In8P7Sb (F-43m) | ML-r2SCAN+rVV10 | B0: 65 GPa
SrPtSn2 (Cmcm) | ML-r²SCAN | B0: 67 GPa